Estimates for ideal, clean interfaces

P-6m2 WC(10-10) on I-42m V3S(110) by surrogate r2SCAN+rVV10 → ideal work of separation (W_sep) 4.5 J/m²
titanium diantimonide (112) on a dititanium nitride (210) substrate by surrogate r2SCAN+rVV10 → ideal work of separation (W_sep) 2.88 J/m²
LaRu2(100) on an AlInN2(010) [wurtzite (10-10)] substrate by surrogate r2SCAN+rVV10 (remark: this method failed a lab check: work of separation) → ideal work of separation (W_sep) 2.86 J/m²
tantalum(110) bonded to Zr-terminated orthorhombic perovskite-type strontium zirconate (010) by surrogate r2SCAN+rVV10 (remark: this method failed a lab check: a work of adhesion's change between two substrates) → separation work 1.98 J/m²
I-4 InPS4(100) on I41/amd Mg2NF(001) by surrogate r2SCAN+rVV10 → ideal work of separation (W_sep) 0.32 J/m²
Co2FeAl(110) on a rubidium auride oxide (110) substrate by surrogate r2SCAN+rVV10 (remark: this method failed a lab check: work of separation) → ideal work of separation (W_sep) 0.47 J/m²
rhodium(III) oxide (100) on a cubic zinc sulfide (110) substrate by surrogate r2SCAN+rVV10 → ideal work of separation (W_sep) 1.01 J/m²
cadmium tin phosphide (110) on a HgCdTe2(100) [zincblende (110)] substrate by surrogate r2SCAN+rVV10 → ideal work of separation (W_sep) 0.54 J/m²